Compound & Theory & Remark & Electron Schottky barrier [eV] \\
\hline
monolayer MoSSe (Se side down) on Ir(111) & ML-r2SCAN+rVV10 with HSE06 band edges & this method failed a lab check & 1.02 \\